{"formula": "triclinic K2Co(SeO4)2·2H2O", "sg": "P-1", "xc": "ML-r2SCAN+U", "density [g/cm³]": 3.10}